Output of a DFT surrogate (not calculations):

With an ML model of a dielectric-dependent hybrid + spin-orbit coupling, we obtain for the NaSbO₃–LaGa₀.₂₅Sc₀.₇₅O₃ heterointerface, pseudomorphic on LaAl₀.₂₅Sc₀.₇₅O₃(001) (remark: this method failed a lab check) a hole barrier from the first layer into the second of -0.61 eV. Calculations on the β-In₀.₂₅Ga₁.₇₅O₃–β-Al₀.₇₅Ga₁.₂₅O₃ heterointerface, pseudomorphic on β-Al₁.₂₅In₀.₅Ga₀.₂₅O₃(001) with an ML model of a dielectric-dependent hybrid + spin-orbit coupling (remark: this method failed a lab check) yield a hole barrier from the first layer into the second of 0.01 eV. With an ML model of a dielectric-dependent hybrid + spin-orbit coupling, we obtain for the PbSn₀.₅Ti₀.₅O₃–K₀.₅Ag₀.₅NbO₃ heterointerface, pseudomorphic on SrHfO₃(001) (remark: this method failed a lab check) a hole barrier from the first layer into the second of 0.31 eV. Calculations on β-In0.5Ga1.5O3/β-AlIn0.25Ga0.75O3 on β-Ga2O3(010) with an ML model of a dielectric-dependent hybrid + spin-orbit coupling (remark: this method failed a lab check) yield a hole barrier from the first layer into the second of 0.11 eV. Calculations on the YGaO₃–CaZrO₃ heterointerface, pseudomorphic on SrTiO₃(001) with an ML model of a dielectric-dependent hybrid + spin-orbit coupling (remark: this method failed a lab check) yield a hole barrier from the first layer into the second of 0.31 eV. Calculations on the CaZrO₃–LaSc₀.₅Lu₀.₅O₃ heterointerface, pseudomorphic on SrGeO₃(001) with an ML model of a dielectric-dependent hybrid + spin-orbit coupling (remark: this method failed a lab check) yield a hole barrier from the first layer into the second of -0.86 eV. Calculations on the SrZr₀.₂₅Ge₀.₇₅O₃–KTaO₃ heterointerface, pseudomorphic on PbHfO₃(001) with an ML model of a dielectric-dependent hybrid + spin-orbit coupling (remark: this method failed a lab check) yield a hole barrier from the first layer into the second of 0.13 eV. Calculations on β-Al0.25In0.25Ga1.5O3/β-Al0.5Ga1.5O3 on β-Al0.5In0.25Ga1.25O3(010) with an ML model of a dielectric-dependent hybrid + spin-orbit coupling (remark: this method failed a lab check) yield a hole barrier from the first layer into the second of -0.07 eV. With an ML model of a dielectric-dependent hybrid + spin-orbit coupling, we obtain for the NaTaO₃–LaGaO₃ heterointerface, pseudomorphic on K₀.₅Ag₀.₅TaO₃(001) (remark: this method failed a lab check) a hole barrier from the first layer into the second of -0.10 eV. With an ML model of a dielectric-dependent hybrid + spin-orbit coupling, we obtain for the YInO₃–SrTiO₃ heterointerface, pseudomorphic on LaGaO₃(001) (remark: this method failed a lab check) a hole barrier from the first layer into the second of -0.03 eV. With an ML model of a dielectric-dependent hybrid + spin-orbit coupling, we obtain for the NaSbO₃–BiLuO₃ heterointerface, pseudomorphic on KTa₀.₅Sb₀.₅O₃(001) (remark: this method failed a lab check) a hole barrier from the first layer into the second of -1.67 eV. With an ML model of a dielectric-dependent hybrid + spin-orbit coupling, we obtain for the Ba₀.₅Pb₀.₅Zr₀.₅Hf₀.₅O₃–SrSnO₃ heterointerface, pseudomorphic on KNbO₃(001) (remark: this method failed a lab check) a hole barrier from the first layer into the second of 1.24 eV. With an ML model of a dielectric-dependent hybrid + spin-orbit coupling, we obtain for the β-Al₀.₇₅In₀.₅Ga₀.₇₅O₃–β-AlGaO₃ heterointerface, pseudomorphic on β-Al₀.₂₅In₀.₂₅Ga₁.₅O₃(2̄01) (remark: this method failed a lab check) a hole barrier from the first layer into the second of 0.40 eV. Calculations on the β-Al₀.₂₅In₀.₅Ga₁.₂₅O₃–β-In₀.₂₅Ga₁.₇₅O₃ heterointerface, pseudomorphic on β-Al₂O₃(001) with an ML model of a dielectric-dependent hybrid + spin-orbit coupling (remark: this method failed a lab check) yield a hole barrier from the first layer into the second of 0.22 eV. With an ML model of a dielectric-dependent hybrid + spin-orbit coupling, we obtain for the β-Al₀.₅In₀.₂₅Ga₁.₂₅O₃–β-Al₀.₅Ga₁.₅O₃ heterointerface, pseudomorphic on β-Al₁.₅In₀.₅O₃(001) (remark: this method failed a lab check) a hole barrier from the first layer into the second of 0.03 eV. Calculations on LaSc0.25In0.75O3/PbZr0.25Sn0.75O3 on AgTa0.25Sb0.75O3(001) with an ML model of a dielectric-dependent hybrid + spin-orbit coupling (remark: this method failed a lab check) yield a hole barrier from the first layer into the second of -0.43 eV. Calculations on β-Al0.25In0.25Ga1.5O3/β-Al1.25Ga0.75O3 on β-Ga2O3(001) with an ML model of a dielectric-dependent hybrid + spin-orbit coupling (remark: this method failed a lab check) yield a hole barrier from the first layer into the second of 0.20 eV. With an ML model of a dielectric-dependent hybrid + spin-orbit coupling, we obtain for the NaSbO₃–BiAl₀.₂₅Sc₀.₇₅O₃ heterointerface, pseudomorphic on NaNbO₃(001) (remark: this method failed a lab check) a hole barrier from the first layer into the second of -1.79 eV. With an ML model of a dielectric-dependent hybrid + spin-orbit coupling, we obtain for the β-Al₁.₅Ga₀.₅O₃–β-Al₁.₂₅Ga₀.₇₅O₃ heterointerface, pseudomorphic on β-Al₀.₅In₀.₅GaO₃(2̄01) (remark: this method failed a lab check) a hole barrier from the first layer into the second of -0.08 eV. With an ML model of a dielectric-dependent hybrid + spin-orbit coupling, we obtain for the β-In₀.₅Ga₁.₅O₃–β-Al₁.₅Ga₀.₅O₃ heterointerface, pseudomorphic on β-AlIn₀.₅Ga₀.₅O₃(2̄01) (remark: this method failed a lab check) a hole barrier from the first layer into the second of 0.58 eV. With an ML model of a dielectric-dependent hybrid + spin-orbit coupling, we obtain for LaSc0.25Y0.75O3/BiSc0.25In0.75O3 on YSc0.25In0.75O3(001) (remark: this method failed a lab check) a hole barrier from the first layer into the second of -0.89 eV. Calculations on the YInO₃–LaScO₃ heterointerface, pseudomorphic on PbSnO₃(001) with an ML model of a dielectric-dependent hybrid + spin-orbit coupling (remark: this method failed a lab check) yield a hole barrier from the first layer into the second of 0.17 eV. With an ML model of a dielectric-dependent hybrid + spin-orbit coupling, we obtain for the SrSn₀.₅Ti₀.₅O₃–CaHfO₃ heterointerface, pseudomorphic on Sr₀.₅Pb₀.₅SnO₃(001) (remark: this method failed a lab check) a hole barrier from the first layer into the second of 0.16 eV. Calculations on the SrSnO₃–SrHf₀.₂₅Sn₀.₇₅O₃ heterointerface, pseudomorphic on PbSnO₃(001) with an ML model of a dielectric-dependent hybrid + spin-orbit coupling (remark: this method failed a lab check) yield a hole barrier from the first layer into the second of -0.01 eV. With an ML model of a dielectric-dependent hybrid + spin-orbit coupling, we obtain for the Ba₀.₅Sr₀.₅ZrO₃–La₀.₅Y₀.₅LuO₃ heterointerface, pseudomorphic on NaTa₀.₅Nb₀.₅O₃(001) (remark: this method failed a lab check) a hole barrier from the first layer into the second of -1.00 eV. With an ML model of a dielectric-dependent hybrid + spin-orbit coupling, we obtain for the SrZrO₃–KNbO₃ heterointerface, pseudomorphic on Ba₀.₅Pb₀.₅SnO₃(001) (remark: this method failed a lab check) a hole barrier from the first layer into the second of -0.72 eV. With an ML model of a dielectric-dependent hybrid + spin-orbit coupling, we obtain for the β-In₀.₅Ga₁.₅O₃–β-Al₁.₂₅In₀.₂₅Ga₀.₅O₃ heterointerface, pseudomorphic on β-In₀.₂₅Ga₁.₇₅O₃(010) (remark: this method failed a lab check) a hole barrier from the first layer into the second of 0.14 eV. With an ML model of a dielectric-dependent hybrid + spin-orbit coupling, we obtain for β-In0.25Ga1.75O3/β-Al0.25In0.5Ga1.25O3 on β-Al0.25In0.25Ga1.5O3(010) (remark: this method failed a lab check) a hole barrier from the first layer into the second of -0.16 eV. Calculations on the β-AlGaO₃–β-Al₁.₅Ga₀.₅O₃ heterointerface, pseudomorphic on β-In₀.₂₅Ga₁.₇₅O₃(010) with an ML model of a dielectric-dependent hybrid + spin-orbit coupling (remark: this method failed a lab check) yield a hole barrier from the first layer into the second of 0.14 eV. With an ML model of a dielectric-dependent hybrid + spin-orbit coupling, we obtain for La0.5Bi0.5ScO3/SrSnO3 on BaSnO3(001) (remark: this method failed a lab check) a hole barrier from the first layer into the second of 1.23 eV. With an ML model of a dielectric-dependent hybrid + spin-orbit coupling, we obtain for the β-Al₀.₅Ga₁.₅O₃–β-Al₀.₅In₀.₅GaO₃ heterointerface, pseudomorphic on β-Al₁.₂₅Ga₀.₇₅O₃(010) (remark: this method failed a lab check) a hole barrier from the first layer into the second of -0.23 eV. Calculations on the CaSnO₃–SrHfO₃ heterointerface, pseudomorphic on Ca₀.₅Pb₀.₅SnO₃(001) with an ML model of a dielectric-dependent hybrid + spin-orbit coupling (remark: this method failed a lab check) yield a hole barrier from the first layer into the second of -0.24 eV.